Rough figures, taken from calculations and perturbed at random.

Our approximate HSE06 estimate of the ε(+/0) − Ev for the (Ca_Al–Si_Al) defect complex in α-alumina is 0.72 eV.
For the (Al_Si–Si_C) defect complex in 4H-silicon carbide (P6₃mc, #186), approximate r²SCAN gives the ε(0/-) − Ev as 0.7 eV.
The ε(+/0) − Ev that approximate HSE06 assigns to the (V_O–V_Zn) defect complex in IGZO (P2/m, #10, atomically ordered alloy) is 0.60 eV.
The entry for a Nᵢ center in monoclinic hafnium oxide (P2₁/c, #14) (remark: N_i can rearrange into a lower defect) records the approximate HSE06 ε(2+/+) − Ev as about 1.60 eV.
The approximate HSE06 data give the ε(+/0) − Ev for the (Ga_In–N_O) defect complex in cubic indium oxide as 1.6 eV.
What does approximate PBE0 give for the ε(0/-) − Ev of the (Fᵢ–Fᵢ) defect complex in α-calcium fluoride? 2.71 eV.
The short answer is that the approximate HSE06 ε(2-/3-) − Ev for Li on Al's site next to Li on Al's site in wurtzite AlN (P63mc) (remark: Li_Al–Li_Al can rearrange into a lower defect) is about 1.93 eV.
The approximate HSE06 functional places the ε(+/0) − Ev for a Zn_Ga center in IGZO (P2/m, #10, atomically ordered alloy) at -0.23 eV.
Q: What is the approximate r²SCAN ε(2+/+) − Ev for the (C_B–Hᵢ) defect complex in zinc-blende boron nitride? A: 1.43 eV.
The ε(+/0) − Ev for the (As_Ga–In_Ga) defect complex in zinc-blende gallium arsenide (F-43m, #216), according to approximate HSE06, is about 1.00 eV.
For a system consisting of the (O_C–P_Si) defect complex in 3C-silicon carbide, the approximate HSE06 ε(2+/+) − Ev is 0.75 eV.
Approximate HSE06 predicts the ε(3-/4-) − Ev for the (N_O–V_La) defect complex in hexagonal lanthanum oxide to be 3.14 eV.
Q: What is the approximate r²SCAN ε(0/-) − Ev for the (C_Si–Zr_Si) defect complex in quartz (silica) (P3₂21, #154)? A: about 5.77 eV.
